Within ML-DFT-r2SCAN, Tl2Cu8S3O3 [P4/mmm] is found to have a shear elastic modulus of 15.4 GPa.